Formula & Symmetry & Case & Theory & Remark & Result \\
\hline
tetragonal YPd$_{5}$Al$_{2}$ & I4/mmm & - & ML-DFT-r2SCAN & - & ρ(300 K) 9.3 micro-ohm cm \\
orthorhombic TaTi$_{5}$Cr$_{3}$In$_{2}$Ir$_{3}$ & Cmmm & - & ML-r2SCAN, quasi-harmonic to first order & - & average linear CTE at 300 K (r2SCAN) 8.3 ppm/K \\
YRh2 on SiGe(001) & - & - & ML-DFT-r2SCAN & - & γ$_{int}$ -0.42 J/m^2 \\
CdS–InAlAs (In content 62.5%) heterointerface, coherently strained to (001)-oriented AlAs & - & - & ML-HSE06 + SOC & this method failed a lab check & hole barrier from CdS into In$_{0.625}$Al$_{0.375}$As -1.36 eV \\
hexagonal KScMo$_{3}$O$_{8}$ & P6$_{3}$mc & - & ML-r2SCAN+U & - & hole eff. mass 7.0 m_e \\
monoclinic Cu$_{8}$TiGe$_{7}$O$_{8}$N$_{8}$ & Cm & copper vacancy (V$_\text{Cu}$), at the chemical potential limit most favorable to the defect & ML-r2SCAN with HSE06 band edges & further charges may be stable & formation energy for E$_{F}$ in the middle of the band gap 0.95 eV \\
ZnSnInLuO$_{x}$ glass (Zn:Sn:In:Lu = 34:28:28:10) & - & - & ML-r2SCAN+rVV10 & a learned potential made the glass & Young modulus 111 GPa \\
Y2Al2Rh4WO15 & P63/m & - & ML-DFT-r2SCAN & - & ion-clamped dielectric constant (r²SCAN) 6.12 \\
CaO(100)/Si(111) & - & - & ML-r2SCAN+rVV10 with HSE06 band edges & - & hole barrier from CaO into Si -3.25 eV \\
a-La$_{2}$O$_{3}$–SiO$_{2}$–Y$_{2}$O$_{3}$ (34 mol% La$_{2}$O$_{3}$, 61.1 mol% SiO$_{2}$, 4.9 mol% Y$_{2}$O$_{3}$) & - & - & an ML model of a learned potential & - & mass density (ρ) 4.73 g/cc \\
Hf$_{5}$Ge$_{3}$(10-10) on Sb$_{2}$Te(0001) & - & - & ML-r2SCAN+rVV10 & this method failed a lab check & work of separation 2.32 J/m^2 \\
PbBi30MoSe40S8 & P1 & - & ML-r2SCAN+rVV10 & - & bulk modulus B$_{0}$ 31.3 GPa \\